Surrogate-model predictions for known or invented materials (not calculations):

At the ML-r²SCAN level, a dilute La solute in Ti in P63/mmc shows a dissolution energy from the elemental solute of 1.86 eV.
At the ML-r²SCAN, quasi-harmonic to first order level, Ga2OSc2Y2 in No. 139 shows a direction-averaged linear expansion coefficient αL(300 K) computed with the r2SCAN functional of 10.8 10⁻⁶/K.
According to ML-r²SCAN, amorphous Zr52Y26Bi22 oxide (remark: a learned potential made the glass) has a static relative permittivity εr of 23.6.
According to ML-r²SCAN with HSE06 band edges, substitutional lithium on the calcium site in calcium pyrovanadate in No. 2 (remark: further charges may be stable) has a transition level ε(-/0) measured from the VBM of 1.31 eV.
At the ML-r²SCAN level, amorphous 73.2HfO2·9.3La2O3·17.5TiO2 (remark: a learned potential made the glass) shows a static relative permittivity εr of 21.3.
According to ML-HSE06, H3O8PbTl3 in No. 166 has an estimated E_gap of 1.34 eV.
According to ML-r²SCAN+rVV10, Se6Si2SnZr in No. 5 (remark: without LO-TO splitting) has an ω_max(Γ) of 503 1/cm.
At the ML-r²SCAN level, Ag4LaSr in No. 216 shows an E_f of -0.24 eV per atom.
At the ML-r²SCAN level, Sc2Te5VWZr in No. 160 shows a bulk elastic modulus of 76 GPa.
According to ML-PBEsol, SrDyMgScO5 in Fmmm has a static dielectric constant of 23.2.
At the ML model of a dielectric-dependent hybrid with spin–orbit coupling level, β-Al0.5In0.25Ga1.25O3/β-Al0.5In0.5GaO3 on β-Al1.25Ga0.75O3(010) (remark: this method failed a lab check) shows a valence band lineup (β-Al0.5In0.25Ga1.25O3 measured from β-Al0.5In0.5GaO3) of -0.13 eV.
At the ML-r²SCAN+rVV10 level, Au2Sc6Zr in No. 227 shows a modulus of rigidity (G) of 36.0 GPa.
According to ML-r²SCAN, PtTi on amorphous HfSiO4 with 7 O/nm² between them (remark: a learned potential made the glass) has an unrelaxed W_sep of 2.44 J m-2.
According to ML-r²SCAN+rVV10, a bilayer of Ta2CuF12 (remark: this method failed a lab check) has an interfacial work of separation of 0.287 J m-2.
At the ML-r²SCAN and HSE06 level, O6RhScTa in No. 102 shows a static dielectric constant of 32.3.
At the ML-r²SCAN+rVV10 level, Ba2NF(0001) [R-3m] on a PbTiO3(210) [P4mm] substrate (remark: this method failed a lab check) shows a separation work of 1.44 J m-2.
According to ML-r²SCAN+U, GaLaMnO5 in No. 55 has an effective mass of electrons of 2.53 mₑ.
According to ML-r²SCAN+rVV10 with HSE06 band edges, Co on Sb's site in SbPS4 in P-1 (in the growth that favours it most) (remark: further charges may be stable) has a formation energy (EF = Eg/2) of 0.74 eV.
At the ML-r²SCAN+rVV10 level, ZrC(100) [Fm-3m] on an Al(100) [Fm-3m] substrate (remark: this method failed a lab check) shows a separation work of 2.08 J m-2.
According to ML-r²SCAN+rVV10 with HSE06 band edges, R-3m Bi2Te2S(0001) on P42/mnm FeF2(101) has a valence band lineup (Bi2Te2S measured from FeF2) of 0.45 eV.
According to ML-r²SCAN with HSE06 band edges, Ta3B4 deposited on AlN(0001) (remark: this method failed a lab check) has an n-SBH of 2.83 eV.
According to ML-r²SCAN, a Ca4O10Sn3(100) slab in No. 139 (from the bulk band edges) has an ionization energy of 5.34 eV.
According to ML-RPBE, an AlGaPdScZn2(010) slab in No. 43 has a RPBE adsorption energy of H of -0.15 eV.
At the ML-r²SCAN level, a Pt3Y4(111) slab in No. 220 shows a surface energy σ of 1.17 J m-2.